# Machine-learning estimates for known or invented materials

We ran ML-r²SCAN on BaGe₇P₁₂ in #148 and found that its cohesive energy is 3.66 eV per atom. We ran ML-r²SCAN on Sr₂As₃Zn₄Bi in #115 and found that its cohesive energy is 2.64 eV per atom. When Sc2Ag2Ge3AsPd2 in P-1 is calculated with ML-r²SCAN, the cohesive energy is 4.14 eV per atom. When titanium tungsten nitride (Ti₃WN₆) in #36 is calculated with ML-r²SCAN, the cohesive energy is 6.30 eV per atom. We ran ML-r²SCAN on gallium nickel sulfide (GaNi₆S₈) in #148 and found that its cohesive energy is 4.08 eV per atom. We ran ML-r²SCAN on CsMg₄B₃N₆ in #2 and found that its cohesive energy is 4.99 eV per atom. When Zr₃NiIr₂ZnGa₂ in #38 is calculated with ML-r²SCAN, the cohesive energy is 5.58 eV per atom. When Co₄Ge₅Sb₆Te in #216 is calculated with ML-r²SCAN, the cohesive energy is 3.51 eV per atom.